Rough figures, taken from calculations and perturbed at random.

The table lists the approximate HSE06 with spin–orbit coupling electron barrier from the first layer into the second for the interface of In0.3125Al0.4375Ga0.25N with In0.3125Al0.6875N on Mg0.25Zn0.75O(10−10) as 0.37 eV.
The approximate HSE06 with spin–orbit coupling prediction for the electron barrier from the first layer into the second of the interface of InP with InP0.875Sb0.125 on InP(001) is about 0.0 eV.
With the approximate HSE06 with spin–orbit coupling functional, the electron barrier from the first layer into the second for the interface of Al0.0625Ga0.9375N with In0.125Al0.375Ga0.5N on GaN(0001) works out to about -0.09 eV.
In the case of BaTiO3/SrZr0.25Ti0.75O3 on SrTiO3(001) (remark: this method failed a lab check: barrier for electrons), the electron barrier from the first layer into the second from approximate dielectric-dependent hybrid with spin–orbit coupling is 0.01 eV.
For the electron barrier from the first layer into the second of the interface of Zn0.5625Cd0.4375Se0.375Te0.625 with InAs on InAs(110) (remark: this method failed a lab check: barrier for electrons), approximate HSE06 with spin–orbit coupling yields -0.9 eV.
For reference, the approximate HSE06 with spin–orbit coupling electron barrier from the first layer into the second for the interface of GaAs0.25Sb0.75 with In0.125Al0.625Ga0.25Sb on InAs(001) is 0.6 eV.
Note that the approximate HSE06 with spin–orbit coupling electron barrier from the first layer into the second for the interface of Al0.5625Ga0.4375As0.3125P0.6875 with GaAs on GaAs(001) is 0.08 eV.
Within the approximate HSE06 with spin–orbit coupling approximation, the electron barrier from the first layer into the second for the interface of In0.375Al0.1875Ga0.4375As with In0.3125Al0.6875As0.4375P0.5625 on In0.0625Ga0.9375As(001) takes the value 0.57 eV.
For the interface of LaAl0.25Sc0.75O3 with CaSnO3 on SrTiO3(001) (remark: this method failed a lab check: barrier for electrons), the electron barrier from the first layer into the second expected from approximate dielectric-dependent hybrid with spin–orbit coupling is -1.9 eV.
The table lists the approximate HSE06 with spin–orbit coupling electron barrier from the first layer into the second for the interface of AlAs0.0625P0.75Sb0.1875 with In0.125Al0.875As0.25P0.75 on GaAs(110) as about 0.19 eV.
The short answer is that the approximate HSE06 with spin–orbit coupling electron barrier from the first layer into the second for the interface of Ge with Si on Si(110) is -0.5 eV.
